Estimated by a model fitted to DFT

compound, space group, system, functional, migration barrier [eV]
3C-SiC, #216, "zirconium diffusing interstitially, q=+1", ML-estimated r²SCAN, 1.87